Wherever a method is named below, the value is a machine-learned estimate of what it would give, not a calculation or measurement. Some random noise has been added.

Within the estimated r2SCAN approximation, the segregation energy for the Ti_i defect where Pt3Si meets Ge(001) (remark: an idealized interface) takes the value -2.2 eV.
Estimated r2SCAN | an interface between amorphous Ta0.7La0.3O2.2 and Si(001) containing an extra Ni atom between lattice sites (remark: an idealized interface; a learned potential made the glass) | segregation energy (best interface site versus semiconductor bulk, negative values favour pile-up) | 0.03 eV
[estimated r2SCAN] The work of separation (relaxed, with the impurity staying on whichever surface gives the lower energy) for the Rh(111)/SiO2(101) (α-cristobalite structure) interface with O at 0.67 monolayer coverage (remark: not checked against measurements) is about 0.1 J/m2.
The interface segregation energy (referenced to the dopant inside the semiconductor, negative if the best interface site attracts it) obtained with estimated r2SCAN for Al occupying one Si site at the buried interface of Li-covered SiGe(001) (remark: an idealized interface) is about -1.02 eV.
If you need the neutral-pair binding energy for a complex of a single Si atom replacing O and one S atom in place of a host O atom at nearest-neighbour separation in TiO2 (P42/mnm), estimated HSE06 gives -0.5 eV.
The segregation energy (dopant energy at the best interface site minus that inside the semiconductor) that estimated r2SCAN assigns to substitutional C on the Si site at the buried interface of Hf5Ga3-covered Si(001) (remark: an idealized interface) is -1.4 eV.
